film of Y$_{5}$Sn$_{3}$ on Si(110), with segregated Te | ML-r²SCAN with HSE06 band edges (remark: this method failed a lab check) | φ$_{Bn}$: 0.29 eV